Output of a DFT surrogate for real and hypothetical materials (not simulated directly)

According to ML-r²SCAN, CsHSO4 (space group P21/c) (remark: without LO-TO splitting) has a highest zone-center phonon of 2970 cm-1.

At the ML-r²SCAN level, potassium zirconium arsenide (K8ZrAs4) (space group Fd-3m) (remark: without LO-TO splitting) shows a highest zone-center phonon of 234 cm-1.

At the ML-r2SCAN+rVV10 level, magnesium rhodium fluoride (MgRhF6) (space group C2/m) (remark: without LO-TO splitting) shows a highest zone-center phonon of 652 cm-1.

According to ML-r²SCAN, lanthanum arsenide (LaAs3) (space group P6_3/mmc) (remark: without LO-TO splitting) has a highest zone-center phonon of 230 cm-1.

According to ML-r²SCAN, BaBi2O4 (space group R3) (remark: without LO-TO splitting) has a highest zone-center phonon of 620 cm-1.

According to ML-r2SCAN+rVV10, CaYb3O3(OCu)5·Cu2O (space group P-1) (remark: without LO-TO splitting) has a highest zone-center phonon of 706 cm-1.

According to ML-r2SCAN+rVV10, the K-Hf-Ga compound K2HfGa (space group Cmcm) (remark: without LO-TO splitting) has a highest zone-center phonon of 227 cm-1.

According to ML-r²SCAN, manganese tin fluoride (MnSnF6) (space group R-3) (remark: without LO-TO splitting) has a highest zone-center phonon of 588 cm-1.

At the ML-r²SCAN level, SrAmCrGeW2O11 (space group C2) (remark: without LO-TO splitting) shows a highest zone-center phonon of 844 cm-1.

At the ML-r²SCAN level, magnesium indium tantalum nitride (Mg2InTaN4) (space group Pmn2_1) (remark: without LO-TO splitting) shows a highest zone-center phonon of 819 cm-1.

According to ML-r²SCAN, manganese carbide (Mn2C) (space group Pnma) (remark: without LO-TO splitting) has a highest zone-center phonon of 622 cm-1.

At the ML-r²SCAN level, magnesium titanium nitride (MgTiN2) (space group Cm) (remark: without LO-TO splitting) shows a highest zone-center phonon of 720 cm-1.